crystal & space group & theory & result \\
\hline
VRu$_{6}$In$_{5}$(130) surface & Cmmm, No. 65 & an ML model of the study of adsorption in HSE06 (starting from r2SCAN's structures) & adsorption energy of S by HSE06 -2.22 eV \\
SnIr$_{2}$Os$_{2}$O$_{10}$(150) surface & Cmmm, No. 65 & ML-RPBE & adsorption energy of O by RPBE 1.28 eV \\